Rough figures, taken from calculations and perturbed at random.

For the Si_{Al}–Y_{Al} pair in w-aluminum nitride, the Eb (energy cost of separating the pair) for Si_{Al}^{-} + Y_{Al}^{0} -> (Si_{Al}–Y_{Al})^{-} expected from approximate r2SCAN is about 0.62 eV.
Within the approximate r2SCAN approximation, the Eb (energy cost of separating the pair) for Ge_{Zr}^{2-} + Ta_{Zr}^{+} -> (Ge_{Zr}–Ta_{Zr})^{-} for the Ge_{Zr}–Ta_{Zr} pair in baddeleyite (zirconium oxide) takes the value 0.3 eV.
For B on Ga's site next to a vacancy of N in wurtzite GaN (P63mc), the Eb (energy cost of separating the pair) for B_{Ga}^{0} + Va_{N}^{3+} -> (B_{Ga}–Va_{N})^{3+} at the approximate HSE06 level of theory is 1.2 eV.
The Eb (energy cost of separating the pair) for Fermi level at the conduction band minimum that approximate HSE06 assigns to the Nb_{Ti}–Va_{O} pair in tetragonal strontium titanium oxide (No. 140) (remark: sensitive to the host's soft mode; the perfect host can distort, which the reference lacks) is -0.3 eV.
Within the approximate PBE0 approximation, the Eb (energy cost of separating the pair) for Si_{Al}^{+} + H_{i}^{-} -> (Si_{Al}–H_{i})^{0} for the Si_{Al}–H_{i} pair in theta-aluminium oxide takes the value about 1.30 eV.
